* Pt2Ta5Si2 (#100): ML-DFT-r2SCAN hydrostatic bulk modulus 233 GPa
* LaAt3 (#63): ML-r²SCAN+rVV10 hydrostatic bulk modulus 19 GPa